Neural-network predictions for materials that may not exist (not first-principles results).

ML-r2SCAN+rVV10 gives CuAu(101)/La2O3(0001) (A-type sesquioxide structure) (remark: this method failed a lab check) a work of separation of 0.91 J/m².
ML-r²SCAN predicts that GaIrSe3 in P-3m1 has a shear modulus of 19.3 GPa.
ML-HSE06 + spin-orbit coupling predicts that AlGaAs (Al fraction 0.1875)/GaAsSb (Sb fraction 0.625) (substrate: GaAs(001)) (remark: this method failed a lab check) has an electron barrier from the first layer into the second of 0.07 eV.
ML-RPBE gives the (101) surface of Pt2Be in P4/mmm an adsorption energy of H by RPBE of -0.33 eV.
ML-r2SCAN+rVV10 predicts that triclinic C3H8ClNO4 in P1, triclinic has a shear modulus of 7.4 GPa.
ML-r2SCAN+D3 gives Sb-S-Ge glass (33 at.% S and 27 at.% Ge, balance Sb) (remark: a learned potential made the glass) a formation energy of -0.06 eV/atom.
ML-r²SCAN gives trigonal MgRaO2 in P3121, trigonal a bulk modulus of 83 GPa.
ML-HSE06 gives a (010) slab of orthorhombic MgCaSrP2 in Cmc21, orthorhombic (from the bulk band edges) an ionization potential of 3.13 eV.
ML-r2SCAN with HSE06 band edges predicts that K on the Ba site in trigonal Sr2BaO3 in P-3m1, trigonal (growth conditions giving the lowest defect formation energy) (remark: further charges may be stable) has a formation energy with Fermi level in mid gap of -0.87 eV.
ML-r²SCAN predicts that Ta2NbBi6Cl9O12 in P21/m has a static dielectric constant of 50.5.
ML-r2SCAN with hybrid band edges gives a GaN channel with an a-Sr2P2O7 dielectric (remark: a learned potential made the glass; this method failed a lab check) an electron barrier of 3.16 eV.
ML-r2SCAN+U and HSE06 gives monoclinic Fe4Zn2NaSbO11 in P21/m, monoclinic an electronic permittivity of 4.33.
ML-r2SCAN+rVV10 gives I-42d CuAlS2(101) on P63mc GaN(10-10) (remark: this method failed a lab check) a work of separation of 1.20 J/m².
ML-r2SCAN+rVV10 with HSE06 band edges predicts that rhombohedral Al2O3(01-12) with a tetragonal Ba2ZrO4(001) overlayer has a valence offset (film less substrate) of 0.14 eV.
ML-r2SCAN+rVV10 gives the VTe2/1L WSSe (S side down) junction a unrelaxed work of separation of 0.29 J/m².
ML-r2SCAN+rVV10 with HSE06 band edges gives the Sb(0001)/1L PtTe2 junction (remark: this method failed a lab check) an electron barrier of 0.41 eV.
ML-r2SCAN+rVV10 gives K3YF6 in P-31c a formation energy of -3.59 eV per atom.
ML-BEEF-vdW, on RPBE's structures gives a (010) slab of perovskite IrCaO3 an adsorption energy of O by BEEF-vdW of 1.68 eV.
ML-r2SCAN+rVV10 with HSE06 band edges gives the Os(0001)/1L TiS3 junction (remark: this method failed a lab check) an electron barrier of 0.05 eV.
ML-r²SCAN predicts that a (101) slab of tetragonal ZrLiGe in P4/nmm, tetragonal has a work function of 3.21 eV.
ML-r²SCAN gives orthorhombic Mo3Fe13V39Hf9 in Amm2, orthorhombic a plasma frequency of 1.93 eV.
ML-r2SCAN with HSE06 band edges gives Ta3Sn/4H-SiC(000-1) (remark: this method failed a lab check) an electron barrier of 1.60 eV.
an ML model of a dielectric-dependent hybrid + spin-orbit coupling predicts that β-Al1.25Ga0.75O3/β-Ga2O3 on β-Al0.75Ga1.25O3(−201) (remark: this method failed a lab check) has a hole barrier from the first layer into the second of -0.31 eV.
ML-r²SCAN predicts that tetragonal Au3K2CsF12 in I4/mcm, tetragonal has a static dielectric constant of 4.63.